Machine-learning estimates, not calculations

1. marcasite-type NiSb2(101) on CsCl-type TbZn(100): estimated r2SCAN+rVV10 work of separation 2.59 J/m^2
2. bcc Nb(100) on sulvanite-type Cu3TaTe4(100): estimated r2SCAN+rVV10 (remark: this method failed a lab check: work of separation) work of separation 1.82 J/m^2
3. hexagonal Cd(10-10) on half-Heusler YNiSb(110): estimated r2SCAN+rVV10 (remark: this method failed a lab check: work of separation) work of separation 1.61 J/m^2
4. hexagonal ZrB2(10-11) on monoclinic CoGe(001): estimated r2SCAN+rVV10 work of separation 3.88 J/m^2
5. Fd-3m ZnAl2O4(110) on Pa-3 PtP2(110): estimated r2SCAN+rVV10 work of separation 1.49 J/m^2
6. tetragonal Nb4N5(001) on tetragonal Zr9S2(001): estimated r2SCAN+rVV10 work of separation 3.46 J/m^2
7. hexagonal BaNiO3(11-20) on cubic Ag2O(100): estimated r2SCAN+rVV10 work of separation 1.33 J/m^2
8. cubic Li3Sb(100) on cubic CaO(100): estimated r2SCAN+rVV10 work of separation 0.9 J/m^2
9. hexagonal Ti2AlC(0001) on bct Pa(110): estimated r2SCAN+rVV10 work of separation 3.75 J/m^2
10. cubic C(111) on rhombohedral NaNO3(0001): estimated r2SCAN+rVV10 work of separation 1.74 J/m^2
11. hexagonal Nd2O3(01-11) on rhombohedral La2GeI2(0001): estimated r2SCAN+rVV10 work of separation 0.32 J/m^2
12. P63/mmc Mg(10-10) on P-3m1 Ta2C(0001): estimated r2SCAN+rVV10 work of separation 3.23 J/m^2